Surrogate-model predictions for real and hypothetical materials.

Ag (111) on a MgAs4 (100) substrate by ML-r2SCAN+rVV10 with HSE06 band edges (remark: this method failed a lab check) => Φ_Bn 0.81 eV
PdAs2 (100) on a SrO (100) substrate, fit 2 by ML-r2SCAN+rVV10 with HSE06 band edges (remark: this method failed a lab check) => Φ_Bn 2.98 eV
C2/c Cu6Sn5(001) on P-1 HfZrO4(001) [baddeleyite (001)] by ML-r2SCAN+rVV10 with HSE06 band edges (remark: this method failed a lab check) => Φ_Bn 1.33 eV
TbHg (100) on a LaCuOSe (102) substrate by ML-r2SCAN+rVV10 with HSE06 band edges (remark: this method failed a lab check; 4f levels left out) => Φ_Bn 0.81 eV